{"compound": "P2_12_12_1 ZnO2H2(001)/R-3c MgCO3(10-14) heterojunction", "method": "ML-r2SCAN+rVV10 with HSE06 band edges", "valence band offset ΔEv (positive if lower in MgCO3) [eV]": 0.5}